Estimated by a model fitted to DFT

Within ML-estimated r2SCAN+rVV10, the PtGe(001)/Cu2ZnSiTe4(001) interface (remark: this method failed a lab check: work of separation) is found to have an interface separation energy of 1 J/m².